Rough figures, taken from calculations and perturbed at random

When a vacant oxygen site next to a V_O vacancy in monoclinic ZrO2 is calculated with approximate HSE06, the +4/+3 level, VBM-referenced is 3.2 eV.
We ran approximate hybrid DFT (HSE06) on a B atom occupying a Si lattice site complexed with a vanadium atom occupying a Si lattice site in 4H-silicon carbide and found that its (0/-) charge transition level above the VBM is 1.65 eV.
When Ti on Hf's site next to a vacancy of O in HfO2 (Pca21) is calculated with approximate HSE06, the location of ε(-1/-2) above the valence band edge is 4.92 eV.
When N on the O sublattice and the In vacancy on neighbouring sites in InGaZnO4 (P2/m) (an ordered alloy) is calculated with approximate HSE06 (remark: N_O–v_In(+4) may not be converged; N_O–v_In(+2) may not be converged), the thermodynamic charge transition level (+4/+2) from the valence band is 0.97 eV.
When an extra, interstitial H atom in SiGe, ordered as zinc blende (the real alloy is random) is calculated with approximate HSE06, the +1/-1 level, VBM-referenced is 0.13 eV.
We ran approximate HSE06 on a complex of S on the Si site and the Si vacancy in silicon (remark: at or just beyond a band edge in HSE06) and found that its ε(+2/+1) − E_V is -0.2 eV.
We ran approximate HSE06 on the first-neighbour pair formed by substitutional Si on the Al site and the Hf_Al substitutional defect in θ-Al2O3 and found that its +2/0 ionization level above the VBM is 4.8 eV.
We ran approximate HSE06 on a nearest-neighbor pair of a missing oxygen atom and arsenic on the silicon site in α-quartz SiO2 (P3221) and found that its thermodynamic 0/-1 level above the valence band is 5.4 eV.
We ran approximate HSE06 on a vacancy on the N site beside As in place of one N atom in wurtzite GaN and found that its location of ε(0/-1) above the valence band edge is 2.72 eV.
We ran approximate HSE06 on B on N's site next to a vacancy of N in h-BN (remark: B_N–v_N(-1) has rearranged away from the named sites) and found that its 0/-1 level relative to the VBM is 3.09 eV.
When Al occupying one Si site with substitutional Al on the Si site as its nearest neighbour in zircon, ZrSiO4 is calculated with approximate HSE06, the transition level above valence band (0/-2) is 0.81 eV.
We ran approximate HSE06 on Li on the Ga site paired with a H atom at an interstitial site in beta-Ga2O3 (C2/m) (remark: the host may rearrange around Li_Ga–H_i(+2)) and found that its +2/+1 ionization level above the VBM is 1.05 eV.
When substitutional molybdenum on the tungsten sublattice paired with phosphorus in place of one selenium atom in bulk 2H-WSe2 is calculated with approximate HSE06, the transition level above valence band (0/-1) is -0.38 eV.
We ran approximate HSE06 on Sc on Al's site next to interstitial N in wurtzite AlN and found that its E(+2/+1) − E_VBM is 0.68 eV.
When Ga on As's site next to Te on As's site in ZB GaAs is calculated with approximate HSE06, the 0/-1 charge-state transition energy above the VBM is 0.42 eV.
When a nearest-neighbor pair of P substituting for Si and Al replacing a Si atom in hafnon (HfSiO4) is calculated with approximate HSE06 (remark: Al_Si–P_Si(-2) has rearranged away from the named sites; Al_Si–P_Si(-4) has rearranged away from the named sites; some electrons of Al_Si–P_Si(-4) may be the host's own), the (-2/-4) level measured from the valence band maximum is 6.38 eV.
We ran approximate HSE06 on a Sc atom occupying a Ce site in ceria (CeO2) (Fm-3m) (remark: the host may rearrange around Sc_Ce(+1)) and found that its +1/-1 level relative to the VBM is 0.64 eV.
We ran approximate HSE06 on a complex of Si substituting for La and an O vacancy in hexagonal La2O3 (P-3m1) and found that its transition level above valence band (+2/+1) is 4.49 eV.
We ran approximate HSE06 on an Al atom occupying a Zr site next to a Si_Hf substitution in Hf0.5Zr0.5O2 in hafnia's polar orthorhombic form, with Hf and Zr in alternate (001) planes (remark: some electrons of Al_Zr–Si_Hf(-2) may be the host's own) and found that its position of the -1/-2 level above the VBM is 4.95 eV.
We ran approximate HSE06 on the Mg_Sc-V_Sc pair in cubic Sc2O3 (Ia-3) and found that its transition level above valence band (0/-1) is 1.67 eV.